Rough figures, taken from calculations and perturbed at random

Task: estimate the approximate HSE06 result for a single H interstitial with the N_O substitutional defect as its nearest neighbour in alpha-Al2O3 (R-3c).
Answer: equilibrium binding energy at the conduction band's bottom -0.08 eV

Task: estimate the approximate HSE06 result for an extra Li atom between lattice sites directly beside Ge occupying one Si site in α-quartz SiO2 (remark: the host may rearrange around Li_i(-1)).
Answer: energy lowering upon pairing, Ge_Si(0) + Li_i(-1) → Ge_Si–Li_i(-1) 2.95 eV

Task: estimate the approximate HSE06 result for N on O's site next to interstitial F in monoclinic HfO2 (P21/c) (remark: N_O–F_i can rearrange into a lower defect; F_i can rearrange into a lower defect).
Answer: Fermi-level-dependent binding energy at the conduction band's bottom 0.16 eV

Task: estimate the approximate HSE06 result for the Sn_Ga-H_i pair in InGaZnO4 (P2/m) (an ordered alloy).
Answer: binding energy (positive if they attract) (between neutral defects) -0.06 eV

Task: estimate the approximate HSE06 result for a nearest-neighbor pair of silicon replacing a carbon atom and aluminum on the silicon site in 4H-SiC.
Answer: binding energy (positive if they attract) (Fermi level at the conduction band's bottom) -0.43 eV

Q: What does approximate HSE06 give for a C_N substitution next to N replacing an O atom in Si2N2O (Cmc21)?
A: The complex binding energy, C_N(0) + N_O(-1) → C_N–N_O(-1) is 0.64 eV.

Task: estimate the approximate HSE06 result for the La-on-Zr substitution directly beside Al on the Zr sublattice in monoclinic ZrO2 (remark: the host may rearrange around Al_Zr–La_Zr(0)).
Answer: binding energy (positive if they attract) (Al_Zr(0) + La_Zr(0) → Al_Zr–La_Zr(0)) 2.29 eV

Q: What does approximate HSE06 give for a complex of B on the C sublattice and a vacancy left by a missing C atom at nearest-neighbour separation in C (Fd-3m)?
A: The binding energy for B_C(-1) + v_C(0) → B_C–v_C(-1) is 1.21 eV.

Q: What does approximate HSE06 give for the first-neighbour pair formed by the Si_Al substitutional defect and the Ge_Al substitutional defect in wurtzite AlN?
A: The energy gain upon Ge_Al(+1) + Si_Al(+1) → Ge_Al–Si_Al(+2) is -0.56 eV.